ML estimates for real and hypothetical materials

With ML-r2SCAN+rVV10, we obtain for amorphous Hf69Ti16Si8Zr7 oxide (remark: a learned potential made the glass) a Young's modulus of elasticity of 138 GPa.

With ML-r2SCAN+rVV10, we obtain for B0.59La0.37Si0.04O1.031N0.326 glass (remark: a learned potential made the glass) a Young's modulus of elasticity of 70 GPa.

With ML-r2SCAN+rVV10, we obtain for Nb26Te11S63 glass (remark: a learned potential made the glass) a Young's modulus of elasticity of 33 GPa.

With ML-r2SCAN+rVV10, we obtain for amorphous Si59Ta21Mg10Sr10 oxide (remark: a learned potential made the glass) a Young's modulus of elasticity of 70 GPa.

With ML-r2SCAN, we obtain for Ni71Hf14Co5N10 glass (remark: a learned potential made the glass; the modulus is about 15% above a fully relaxed glass's) a Young's modulus of elasticity of 127 GPa.

Calculations on 37.9Ta2O5·23.4WO3·19.3TiO2·19.3BaO glass with ML-r2SCAN+rVV10 (remark: a learned potential made the glass) yield a Young's modulus of elasticity of 68 GPa.

Calculations on 23.5In2O3·27.2SnO2·24.7MgO·24.7WO3 glass with ML-r2SCAN+rVV10 (remark: a learned potential made the glass) yield a Young's modulus of elasticity of 98 GPa.

Calculations on As5Te36S59 glass with ML-r2SCAN+rVV10 (remark: a learned potential made the glass) yield a Young's modulus of elasticity of 15 GPa.

With ML-r2SCAN+rVV10, we obtain for 47.9ZnO·45.7WO3·6.4Al2O3 glass (remark: a learned potential made the glass) a Young's modulus of elasticity of 54 GPa.

Calculations on 88.7La2O3·11.3BaO glass with ML-r2SCAN+rVV10 (remark: a learned potential made the glass) yield a Young's modulus of elasticity of 70 GPa.

With ML-r2SCAN, we obtain for glassy Ni78Zr7Si15 (remark: a learned potential made the glass; the modulus is about 15% above a fully relaxed glass's) a Young's modulus of elasticity of 127 GPa.

Calculations on amorphous Cu48Ni26B26 with ML-r2SCAN (remark: a learned potential made the glass; the modulus is about 15% above a fully relaxed glass's) yield a Young's modulus of elasticity of 121 GPa.

Calculations on amorphous Sb42As10S34Se14 with ML-r2SCAN+rVV10 (remark: a learned potential made the glass) yield a Young's modulus of elasticity of 21 GPa.

Calculations on Ga42Te51S7 glass with ML-r2SCAN+rVV10 (remark: a learned potential made the glass) yield a Young's modulus of elasticity of 33 GPa.

With ML-r2SCAN+rVV10, we obtain for Ag9Sb34Se57 glass (remark: a learned potential made the glass) a Young's modulus of elasticity of 22 GPa.

Calculations on amorphous As24Ge16Te60 with ML-r2SCAN+rVV10 (remark: a learned potential made the glass) yield a Young's modulus of elasticity of 20 GPa.

Calculations on 65.9SnO2·17.6In2O3·16.5SiO2 glass with ML-r2SCAN+rVV10 (remark: a learned potential made the glass) yield a Young's modulus of elasticity of 112 GPa.

With ML-r2SCAN+rVV10, we obtain for Si7Se52S41 glass (remark: a learned potential made the glass) a Young's modulus of elasticity of 11 GPa.

Calculations on 64.9GeO2·21.6B2O3·13.5Ta2O5 glass with ML-r2SCAN+rVV10 (remark: a learned potential made the glass) yield a Young's modulus of elasticity of 50 GPa.

Calculations on Ga8In7S85 glass with ML-r2SCAN+rVV10 (remark: a learned potential made the glass) yield a Young's modulus of elasticity of 16 GPa.

With ML-r2SCAN+rVV10, we obtain for 87HfO2·13SrO glass (remark: a learned potential made the glass) a Young's modulus of elasticity of 132 GPa.

With ML-r2SCAN+rVV10, we obtain for 66BaO·21SiO2·13HfO2 glass (remark: a learned potential made the glass) a Young's modulus of elasticity of 50 GPa.

Calculations on amorphous In38Si32Zn30 oxide with ML-r2SCAN+rVV10 (remark: a learned potential made the glass) yield a Young's modulus of elasticity of 90 GPa.

With ML-r2SCAN+rVV10, we obtain for 40.7Al2O3·28.8La2O3·30.5SiO2 glass (remark: a learned potential made the glass) a Young's modulus of elasticity of 93 GPa.

With ML-r2SCAN+rVV10, we obtain for 50.4B2O3·40ZnO·9.6Al2O3 glass (remark: a learned potential made the glass) a Young's modulus of elasticity of 60 GPa.

With ML-r2SCAN+rVV10, we obtain for BiO0.462N0.692 glass (remark: a learned potential made the glass) a Young's modulus of elasticity of 40 GPa.

Calculations on Si44C12N28H16 glass (ρ = 2.981 g/cm³) with ML-r2SCAN+rVV10 (remark: a learned potential made the glass) yield a Young's modulus of elasticity of 251 GPa.

With ML-r2SCAN+rVV10, we obtain for 59.2HfO2·20.4Al2O3·20.4La2O3 glass (remark: a learned potential made the glass) a Young's modulus of elasticity of 117 GPa.

With ML-r2SCAN+rVV10, we obtain for 39.5Ta2O5·38.7TiO2·14.5In2O3·7.3Ga2O3 glass (remark: a learned potential made the glass) a Young's modulus of elasticity of 99 GPa.

Calculations on 51.5ZrO2·17La2O3·31.6HfO2 glass with ML-r2SCAN+rVV10 (remark: a learned potential made the glass) yield a Young's modulus of elasticity of 118 GPa.

Calculations on 53La2O3·47Ta2O5 glass with ML-r2SCAN+rVV10 (remark: a learned potential made the glass) yield a Young's modulus of elasticity of 85 GPa.

With ML-r2SCAN+rVV10, we obtain for Ge23As20Te57 glass (remark: a learned potential made the glass) a Young's modulus of elasticity of 21 GPa.